# Estimates from a network trained on simulations for materials that may not exist

Crystal; Symmetry; System; Functional; Remark; Ionization energy [eV]
AlMgTe3; C2; (10-1) surface, from the bulk band edges; ML-r2SCAN+rVV10; -; 5.6
Cs(CrO3)Cl(100) slab; P-1, #2; from the bulk band edges; ML-HSE06 hybrid DFT; -; 8.3
NdNb3O9; P21/m; (001) surface, from the bulk band edges; ML-r2SCAN meta-GGA; 4f levels left out; 6.9
Cs5Hf2BiWO8; P21/m; (301) surface, from the bulk band edges; ML-r2SCAN+rVV10; -; 2.2